Neural-network predictions (not simulated directly).

1. tetragonal Y5ZrTaZn3 (P4/mmm, No. 123): ML-r2SCAN shear modulus 34.7 GPa
2. rhombohedral Cs2HfMgBe2S6 (R3, No. 146): ML-r2SCAN mean electron mass 0.91 m_e
3. triclinic SrAgPaO4 (P-1, No. 2): ML-r2SCAN+rVV10 energy of formation -2.94 eV/atom
4. interface between Hf3Rh5 and GaN(10-10): ML-r2SCAN interface energy 1.12 J/m²
5. orthorhombic ScTa6V4Se7 (Pmm2, No. 25): ML-r2SCAN predicted band gap 0.00 eV
6. Ge/AlAs1−xPx (x = 0.875) heterojunction on AlAs(001): ML-HSE06 with spin–orbit coupling (remark: this method failed a lab check) electron barrier from the first layer into the second -0.36 eV
7. Y2Pt3Si (Pc): ML-PBEsol shear modulus 45.9 GPa
8. a-Bi37As29Sb34 (at.%): ML-r2SCAN+rVV10 (remark: a learned potential made the glass) Young's modulus 31.7 GPa
9. monoclinic Mn2HfF8 (C2/m, No. 12): ML-r2SCAN+U and HSE06 static permittivity 8.4
10. amorphous SiO2/HfO2 with a mixed-oxide dipole layer (50% Ra, 50% Th): ML-r2SCAN (remark: a learned potential made the glass; this method failed a lab check; the HfO2 is largely crystalline) threshold shift -0.789 V
11. a-(ZnO)0.631(GeO2)0.299(Al2O3)0.07: ML-r2SCAN+rVV10 (remark: a learned potential made the glass) density 4.85 g/cm³
12. orthorhombic MgPd2 (Pnma, No. 62), palladium vacancy hopping, path: the easiest: ML-r2SCAN on a learned potential's paths migration barrier 0.94 eV
13. defect chalcopyrite ZnAl2Te4(100)/orthorhombic InGaN2(100) [wurtzite (11-20)]: ML-r2SCAN+rVV10 (remark: this method failed a lab check) work of separation 0.36 J/m²
14. tetragonal Zn2Ga10Cu9Ni3 (I4/mmm, No. 139): ML-PBEsol bulk modulus 130 GPa
15. tetragonal Y7Ni2Zn(201) (P4/mbm, No. 127): ML-r2SCAN work function 3.21 eV
16. Y2MoC2 (P42/mnm), neutral Mo vacancy, Mo-rich: ML-r2SCAN defect formation energy 3.36 eV